amorphous Si41Te22Se30Cu7 was studied in ML-r2SCAN+rVV10 (remark: a learned potential made the glass), where its formation energy equals -0.13 eV/atom.
glassy SiO₂–B₂O₃–WO₃ (77.5 mol% SiO₂, 15.6 mol% B₂O₃, 6.9 mol% WO₃) was studied in ML-r2SCAN+rVV10 (remark: a learned potential made the glass), where its formation energy equals -2.81 eV/atom.
Within ML-r2SCAN+rVV10, glassy In₇₄Sn₁₃Se₁₃ (remark: a learned potential made the glass) is found to have a formation energy of -0.06 eV/atom.
Within ML-r2SCAN+rVV10, glassy SnO₂-WO₃-ZnO (molar ratio 76:15:9) (remark: a learned potential made the glass) is found to have a formation energy of -1.80 eV/atom.
glassy Ta₂O₅–SiO₂–ZrO₂ (46 mol% Ta₂O₅, 36.5 mol% SiO₂, 17.5 mol% ZrO₂) was studied in ML-r2SCAN+rVV10 (remark: a learned potential made the glass), where its formation energy equals -3.07 eV/atom.
Within ML-r2SCAN+rVV10, amorphous Sb31La33Se36 (remark: a learned potential made the glass) is found to have a formation energy of -1.24 eV/atom.
glassy Te₆₈Se₂₀Ge₆S₆ was studied in ML-r2SCAN+rVV10 (remark: a learned potential made the glass), where its formation energy equals 0.08 eV/atom.
amorphous C84Si7N9 at 2.851 g/cm³ was studied in ML-r2SCAN+rVV10 (remark: a learned potential made the glass), where its formation energy equals 0.45 eV/atom.
Within ML-r2SCAN+rVV10, glassy Mg₈₀N₂₀ (density 2.512 g/cm³) (remark: a learned potential made the glass) is found to have a formation energy of -0.19 eV/atom.
melt-quenched amorphous Zr₆₉Ni₂₄Mo₇ was studied in ML-r²SCAN (remark: a learned potential made the glass), where its formation energy equals -0.08 eV/atom.
Within ML-r2SCAN+rVV10, glassy SiO₂-La₂O₃-Al₂O₃ (molar ratio 92.5:4.3:3.2) (remark: a learned potential made the glass) is found to have a formation energy of -3.05 eV/atom.
non-crystalline SiBOxNy (Si:B = 61:39, O:N = 29:71) was studied in ML-r2SCAN+rVV10 (remark: a learned potential made the glass), where its formation energy equals -1.45 eV/atom.
amorphous Fe72Co13B12W3 was studied in ML-r²SCAN (remark: a learned potential made the glass), where its formation energy equals 0.09 eV/atom.
Within ML-r2SCAN+rVV10, glassy Al₂O₃–HfO₂–P₂O₅ (56.5 mol% Al₂O₃, 38.7 mol% HfO₂, 4.8 mol% P₂O₅) (remark: a learned potential made the glass) is found to have a formation energy of -3.30 eV/atom.
Within ML-r2SCAN+rVV10, glassy H₂₄Si₇₆ (density 1.990 g/cm³) (remark: a learned potential made the glass) is found to have a formation energy of 0.23 eV/atom.
Within ML-r2SCAN+rVV10, glassy W₄₁Te₃₁Sb₂₈ (remark: a learned potential made the glass) is found to have a formation energy of 0.18 eV/atom.
amorphous Ga46In42Al8Pb4 oxide was studied in ML-r2SCAN+rVV10 (remark: a learned potential made the glass), where its formation energy equals -2.00 eV/atom.
amorphous Hf65Al27Mg8 oxide was studied in ML-r2SCAN+rVV10 (remark: a learned potential made the glass), where its formation energy equals -3.56 eV/atom.
glassy B₂O₃–GeO₂ (53.8 mol% B₂O₃, 46.2 mol% GeO₂) was studied in ML-r2SCAN+rVV10 (remark: a learned potential made the glass), where its formation energy equals -2.26 eV/atom.
Within ML-r2SCAN+rVV10, glassy Se₇₄Ge₁₄Sb₁₂ (remark: a learned potential made the glass) is found to have a formation energy of -0.11 eV/atom.
amorphous Zr70Ta19Si11 was studied in ML-r²SCAN (remark: a learned potential made the glass), where its formation energy equals -0.07 eV/atom.
Within ML-r2SCAN+rVV10, glassy Si₀.₉₆B₀.₀₄O₁.₅₄N₀.₂₉ (remark: a learned potential made the glass) is found to have a formation energy of -2.58 eV/atom.
glassy Al₀.₈La₀.₀₈Hf₀.₀₆Si₀.₀₆O₁.₄N₀.₁₁ was studied in ML-r2SCAN+rVV10 (remark: a learned potential made the glass), where its formation energy equals -3.14 eV/atom.
Within ML-r2SCAN+rVV10, glassy SnO₂–GeO₂–PbO–Al₂O₃ (64.2 mol% SnO₂, 15 mol% GeO₂, 13.9 mol% PbO, 7 mol% Al₂O₃) (remark: a learned potential made the glass) is found to have a formation energy of -1.90 eV/atom.
amorphous Sn60Ge18Te13Se9 was studied in ML-r2SCAN+rVV10 (remark: a learned potential made the glass), where its formation energy equals 0.05 eV/atom.
glassy Sb₄₀Te₃₃Si₁₈S₉ was studied in ML-r2SCAN+rVV10 (remark: a learned potential made the glass), where its formation energy equals 0.01 eV/atom.
melt-quenched amorphous Co₉₀Nb₁₀ was studied in ML-r²SCAN (remark: a learned potential made the glass), where its formation energy equals 0.10 eV/atom.
Within ML-r2SCAN+rVV10, glassy Al₂O₃–In₂O₃–SnO₂ (30.2 mol% Al₂O₃, 24.8 mol% In₂O₃, 45 mol% SnO₂) (remark: a learned potential made the glass) is found to have a formation energy of -2.29 eV/atom.
melt-quenched amorphous Ti₄₈Nb₄₁Al₁₁ was studied in ML-r²SCAN (remark: a learned potential made the glass), where its formation energy equals 0.06 eV/atom.
Within ML-r²SCAN, amorphous W48Ir21Fe31 (remark: a learned potential made the glass) is found to have a formation energy of 0.22 eV/atom.
Within ML-r2SCAN+rVV10, glassy P₂O₅–Ga₂O₃–In₂O₃–ZnO (28.6 mol% P₂O₅, 22.7 mol% Ga₂O₃, 16.8 mol% In₂O₃, 31.9 mol% ZnO) (remark: a learned potential made the glass) is found to have a formation energy of -2.15 eV/atom.
Within ML-r2SCAN+rVV10, amorphous La52Si43Se5 oxide (remark: a learned potential made the glass) is found to have a formation energy of -3.40 eV/atom.